Rough figures, taken from calculations and perturbed at random

zinc-blende CdTe in F-43m, As_Te-As_Te pair; approximate HSE06; binding energy (positive if they attract) (As_Te(-1) + As_Te(-1) → As_Te–As_Te(-2)): 0.01 eV
Sc2O3 in Ia-3, interstitial Fe atom with charge +1, bixbyite, unpaired electrons: 3; approximate r2SCAN; energy barrier for diffusion (excluding formation) (in all three dimensions): 1.17 eV